compound & symmetry & case & theory & ionization potential [eV] \\
\hline
Hg3BeS4 & No. 121 & (102) surface plane, from the bulk band edges & ML-r2SCAN meta-GGA & 6.00 \\
Ga2TaVO8 & Cmmm & (010) surface, from the bulk band edges & ML-r2SCAN meta-GGA & 7.43 \\
BiAgW2O8 & C2/m & (110) surface, from the bulk band edges & ML-r2SCAN meta-GGA & 6.75 \\
YPS4 & No. 2 & (001) surface plane, from the bulk band edges & ML-r²SCAN+rVV10 & 6.73 \\
AgGdTe2 & No. 122 & (110) surface plane, from the bulk band edges & ML-r²SCAN+rVV10 & 5.37 \\
Sc2TiO5 & No. 36 & (010) surface plane, from the bulk band edges & ML-HSE06 hybrid DFT & 8.61 \\
GaAuSe2 & No. 57 & (110) surface plane, from the bulk band edges & ML-r²SCAN+rVV10 & 5.61 \\
CaYCuSe2Hg & Cmcm & (010) surface, from the bulk band edges & ML-HSE06 hybrid DFT & 4.15 \\
CaC2 & No. 15 & (11-1) surface plane, from the bulk band edges & ML-HSE06 hybrid DFT & 5.71 \\
CuZn2AlS4 & I-42m & (110) surface, from the bulk band edges & ML-r2SCAN meta-GGA & 5.72 \\
Sr3Hf2O7 & No. 139 & (112) surface plane, from the bulk band edges & ML-HSE06 hybrid DFT & 5.11 \\
CoSnO3 & R-3 & (11-26) surface, from the bulk band edges & ML-r²SCAN+U & 6.69 \\